Rough figures, taken from calculations and perturbed at random

approximate HSE06 run on monoclinic HfO2, substitutional aluminum impurity at the hafnium site next to an oxygen vacancy (Al_Hf–V_O) finished: complex binding energy (positive if bound) for Al_Hf^{-1} + V_O^{0} -> (Al_Hf-V_O)^{-1} = 0.3 eV